Estimates for ideal, clean interfaces

cubic KCl(100)/cubic CaO(100) interface by ML-estimated r2SCAN+rVV10 → ideal work of separation (W_sep) 0.31 J/m2